| compound | space group | method | result |
|---|---|---|---|
| SrSbO2Cl | Cmcm | ML-r²SCAN shifted to the HSE06 gap + SOC | direct contribution to the absorption coefficient at 589 nm 0.0 per μm |
| Zr4NiC2Sb | P321 | ML-r2SCAN | elastic tensor component C13 97 GPa |
| tetragonal CdCu2GeSe4 | I-42m | ML-DD-r²SCANH with spin-orbit coupling | energy by which the lowest direct gap exceeds the band gap with the DD-r2SCANH functional 0.000 eV |
| orthorhombic Rh2NiMg2 | Cmce | ML-r2SCAN | 550 nm reflectance 59.4 % |